Machine-learning estimates, not calculations

With ML-HSE06, we obtain for a pair made of the beryllium interstitial and the cobalt interstitial in monoclinic HfO2 (remark: shallow levels aren't counted) a transition level (5+/4+) above E_v of 1.06 eV.